At the ML-r2SCAN+rVV10 level, CeRbPo2 (P6_3/mmc) shows a mh* along c of 17.1 m₀. At the ML-r²SCAN level, BiGa3CaO7 (Cmm2) shows a maximum polar-mode LO frequency ωLO of 802 cm^-1. According to ML-r2SCAN+rVV10, C28H28MnN6Al12 (P-1) has a ΔE to next VB (same spin) of 0.224 eV. At the ML-r²SCAN level, pyrochlore dysprosium titanate (remark: 4f moments left out) shows a net spin moment of 0.000 μB/atom. At the ML-r2SCAN+rVV10 with HSE06 band edges level, P63mc ZnO(10-10) on I-4 ZnGa2S4(100) shows a conduction-band edge of the film above that of the substrate of -0.35 eV. At the ML-r2SCAN+U level, SrPbSeO6 (P312) shows a ZPE of 67.0 meV/atom. According to ML-r2SCAN+rVV10, MoAl2O6 (I-42d) has a VB1–VB2 splitting of 0.096 eV. According to ML-r²SCAN, Ru2GeCu9 (P4/mmm) has an interband imaginary permittivity ε″ at 0.75 eV of 61.